Machine-learning estimates, not calculations

ScGe(111) (Cmcm)/SrMoO4(101) (I41/a)
functional: ML-predicted r2SCAN+rVV10
remark: this method failed a lab check: work of separation
work of separation: 0.7 J/m²

RbDyO2(0001) (R-3m)/MgI2(0001) (P-3m1)
functional: ML-predicted r2SCAN+rVV10
work of separation: 0.2 J/m²

MgB7(010) (Imma)/Ba2SnO4(001) (I4/mmm)
functional: ML-predicted r2SCAN+rVV10
work of separation: 1.5 J/m²

Te(10-10) (P3121)/Cu2CdSiTe4(103) (I-42m)
functional: ML-predicted r2SCAN+rVV10
work of separation: 0.3 J/m²